Estimated by a model fitted to DFT

At the surrogate r2SCAN+rVV10 level, NbTe₄ (110) (P4/mcc) covered by Ru (101̄1) (P6₃/mmc) shows a work of separation of 2.4 J/m2.